ML estimates for possibly hypothetical materials (not simulated directly)

Crystal, Symmetry, System, Method, Remark, Result
Sr2InSbSe5, Cmc2_1, -, ML-r2SCAN+rVV10, -, compression modulus 42.7 GPa
cesium copper scandium telluride CsCu2Sc3Te6, C2/m, -, ML-r2SCAN+rVV10, -, hole eff. mass 0.318 m₀
Mg3Be2ZnCd2Se8, Pmc2_1, "Be vacancy (v_Be) diffusion, ion charge: 2, path: the easiest", ML-HSE06 on a learned potential's paths, -, migration energy barrier 1.29 eV
cesium tantalum antimonide Cs3TaSb8, C2, (20-1) face, ML-r2SCAN+rVV10, -, surface energy σ 0.18 J/m2
MnGa4Ge2Pt3, R3, -, ML-r²SCAN, -, enthalpy of formation -0.43 eV atom⁻¹
Ce2RhY8 intermetallic, P4/mmm, -, ML-r²SCAN, -, compression modulus 42.3 GPa
rhodium monoarsenide–AlGaN2 (0001) interface, -, -, ML-r2SCAN with HSE06 band edges, this method failed a lab check, n-type SBH 1.72 eV
RbKO, R3m, -, ML-r2SCAN+rVV10, -, enthalpy of formation -1.13 eV atom⁻¹
amorphous Si70Y25Al5 oxynitride with 29% N, -, -, an ML model of a learned potential, -, specific mass 3.33 g/cm3
Zr, P63/mmc, dilute Sn solute, ML-r²SCAN, -, solution energy relative to the elemental solute -1.29 eV
"amorphous Si–Y–O–N (29.8 at.% Si, 7 at.% Y, 49.3 at.% O and 13.9 at.% N)", -, -, ML-r²SCAN, a learned potential made the glass, formation energy per atom -2.60 eV atom⁻¹
strontium ruthenium oxide SrRu2O6, R32, -, ML-r²SCAN, -, enthalpy of formation -1.60 eV atom⁻¹
OsIr2 intermetallic, Cmcm, (001) face, ML-RPBE, -, RPBE adsorption energy of H -0.39 eV
Ir(001) on Ti-ended CaTiO3(010) (orthorhombic perovskite structure), -, -, ML-r2SCAN+rVV10 with HSE06 band edges, -, n-type SBH 0.92 eV
B2O3, Pc, "F on O's site, in the growth that favours it most", ML-r2SCAN with HSE06 band edges, further charges may be stable, midgap formation energy 1.53 eV
monolayer GaSe on W(100), -, -, ML-r2SCAN+rVV10, -, unrelaxed work of separation W_sep 4.58 J/m2